Neural-network predictions for real and hypothetical materials (not calculations)

According to ML-r²SCAN with HSE06 band edges, CuTe on an AlAs (001) substrate (remark: this method failed a lab check) has an electron barrier of 0.99 eV.
At the ML-DFT-HSE06 level, the (110) face of VNa3OSe3 [Cmc2_1, #36] (from the bulk band edges) shows an ionization energy of 5.79 eV.
According to ML-DFT-r2SCAN, the (103) face of gallium(III) arsenate (GaAsO4) [I-4, #82] has an ionization energy of 8.55 eV.
According to ML-r²SCAN+U, a neutral Nb vacancy in NbIn3O8 [Cm] (Nb-rich) has a defect formation energy of 14.17 eV.
At the ML-r²SCAN+rVV10 level, glassy Zr19.3Na13.7Ba6.4Al3.4O57.1 (remark: a learned potential made the glass) shows a formation energy of -3.19 eV/atom.
At the ML-r²SCAN with HSE06 band edges level, Pt3Si on an AlGaN2 (000-1) substrate (remark: this method failed a lab check) shows an electron barrier of 2.03 eV.
At the ML-DFT-r2SCAN level, the (312) surface of HgSnAs2 [I-42d] shows a work function of 4.74 eV.
At the ML-r²SCAN+rVV10 level, Ba6Sb12IrPt2Au9 [I4/mmm, #139] shows a plasma frequency of 3.57 eV.